ML-r2SCAN+rVV10 with HSE06 band edges predicts that a PtSe$_{2}$(0001) contact on CdF$_{2}$(111), coincidence cell 2 (remark: this method failed a lab check) has a Φ$_{Bn}$ of 1.08 eV. ML-r2SCAN+rVV10 with HSE06 band edges predicts that a hexagonal La(0001) contact on KYS$_{2}$(0001), coincidence cell 2 (remark: this method failed a lab check) has a Φ$_{Bn}$ of 2.58 eV. ML-r2SCAN+rVV10 with HSE06 band edges predicts that an YSe(100) contact on Bi$_{2}$Se$_{3}$(0001) (remark: this method failed a lab check) has a Φ$_{Bn}$ of -0.97 eV. ML-r2SCAN+rVV10 with HSE06 band edges predicts that P63/mmc Zr(10-11) on P4/nmm PrOBr(001) (remark: this method failed a lab check; 4f levels left out) has a Φ$_{Bn}$ of 1.17 eV.